Surrogate-model predictions for real and hypothetical materials (not simulated directly)

[ML-r²SCAN] intermetallic Y₃TiTa₂ (Immm): elastic constant (C44) = 37.3 GPa
[ML-r²SCAN] K₂CdCl₄ (potassium cadmium chloride) (Pbam): elastic constant (C44) = 12.3 GPa